Surrogate-model predictions

formula; method; remark; work of separation [J/m2]
fcc Ac(111) deposited on rhombohedral Bi₂Te₃(0001); estimated r2SCAN+rVV10; this method failed a lab check: work of separation; 1.27